tetragonal KSrP(001) slab (space group P4/nmm, No. 129), from the bulk band edges | ML-HSE | IP 2.6 eV
tetragonal Lu$_2$Ag$_2$Sn (space group P4/mbm, No. 127), migration of the Ag interstitial, path: the easiest | ML-r2SCAN on a learned potential's paths | activation energy for migration 0.2 eV